SnMnGa4Se8 [P-4]
functional: ML-r2SCAN+rVV10
mean sound speed: 2.11 km/s

HfNS4 [C2/m]
functional: ML-r2SCAN+rVV10
mean sound speed: 2.03 km/s

orthorhombic AsPSnZn [I212121]
functional: ML-r²SCAN
mean sound speed: 3.11 km/s

orthorhombic Bi8CdI7O17Pb7 [Pna21]
functional: ML-r²SCAN
mean sound speed: 1.58 km/s

triclinic C12H16CoN2O8 [P-1]
functional: ML-r2SCAN+rVV10
mean sound speed: 2.68 km/s

orthorhombic Au3Ca8Pd2 [Cmmm]
functional: ML-r²SCAN
mean sound speed: 1.99 km/s

orthorhombic Bi3Mn10S12Y5 [Immm]
functional: ML-r²SCAN
mean sound speed: 2.63 km/s

hexagonal Ir6VW [P-6m2]
functional: ML-r²SCAN
mean sound speed: 3.55 km/s

NaMgCl3 [P21/c]
functional: ML-r2SCAN+rVV10
mean sound speed: 2.75 km/s

monoclinic Al3BaSb9 [C2/m]
functional: ML-r²SCAN
mean sound speed: 2.13 km/s

CrW2Se3S3 [Pmmn]
functional: ML-r2SCAN+rVV10
mean sound speed: 2.39 km/s

monoclinic Mg21O48Pb3Te8 [P21/c]
functional: ML-r²SCAN
mean sound speed: 4.01 km/s

hexagonal HW [P-6m2]
functional: ML-r²SCAN
mean sound speed: 3.39 km/s

triclinic Ac4Be7O20Sm4Zn [P-1]
functional: ML-r²SCAN
mean sound speed: 3.70 km/s

orthorhombic Nd3OsS7 [Cmcm]
functional: ML-r²SCAN
mean sound speed: 2.86 km/s

orthorhombic In5MgZr6 [Cmmm]
functional: ML-r²SCAN
mean sound speed: 2.88 km/s